Estimates from a network trained on simulations for materials that may not exist (not simulated directly).

compound	space group	theory	result
AcV3O8	P1, No. 1	ML-r2SCAN+U	valence-band separation E_v1 − E_v2 within the VBM spin channel 0.128 eV
AlPSe3S	P1, No. 1	ML-r2SCAN+rVV10 and r2SCAN	polaronic hole mass 0.89 mₑ